Within ML-r2SCAN meta-GGA, Nb2VPt9 (P4/mmm, tetragonal) is found to have a DOS at the Fermi level of 0.34 per eV per atom.
Bi5Ga3 (P4/mmm, tetragonal) was studied in ML-r2SCAN meta-GGA, where its DOS at the Fermi level equals 0.46 per eV per atom.
LaMgPdSi2 (I-4m2, tetragonal) was studied in ML-r2SCAN meta-GGA, where its DOS at the Fermi level equals 0.26 per eV per atom.
Bi8Te3 (R-3m) was studied in ML-r2SCAN meta-GGA, where its DOS at the Fermi level equals 0.048 per eV per atom.
Zr4Si2As2S5 (Pca21, orthorhombic) was studied in ML-r2SCAN meta-GGA, where its DOS at the Fermi level equals 0.17 per eV per atom.
Within ML-r2SCAN meta-GGA, CaFe2Pt4 (I4/mmm, tetragonal) is found to have a DOS at the Fermi level of 0.57 per eV per atom.
Ba2ScGa4Si3 (P-4m2) was studied in ML-r2SCAN meta-GGA, where its DOS at the Fermi level equals 0.41 per eV per atom.
Sr5Cu2 (C2/c, monoclinic) was studied in ML-r2SCAN meta-GGA, where its DOS at the Fermi level equals 0.8 per eV per atom.
Cu3SnBi (P21/m, monoclinic) was studied in ML-r2SCAN meta-GGA, where its DOS at the Fermi level equals 0.33 per eV per atom.
Within ML-r2SCAN meta-GGA, RbAg4SnBi3 (I4mm, tetragonal) is found to have a DOS at the Fermi level of 0.29 per eV per atom.
Within ML-r2SCAN meta-GGA, LaMg2Sn2 (I4/mmm, tetragonal) is found to have a DOS at the Fermi level of 0.49 per eV per atom.
Within ML-r²SCAN+rVV10, Lu12Hg2Bi11As2 (P42/mmc, tetragonal) is found to have a DOS at the Fermi level of 0.20 per eV per atom.
FeNbS2 (P21/c) was studied in ML-r²SCAN+rVV10, where its DOS at the Fermi level equals 0.17 per eV per atom.
Within ML-r2SCAN meta-GGA, PrB2 (P6/mmm, hexagonal) is found to have a DOS at the Fermi level of 0.50 per eV per atom.
Within ML-r²SCAN+rVV10, La8BiSb8As3 (C2) is found to have a DOS at the Fermi level of 0.24 per eV per atom.
Within ML-r2SCAN meta-GGA, cubic Laves phase Au2Pb is found to have a DOS at the Fermi level of 0.20 per eV per atom.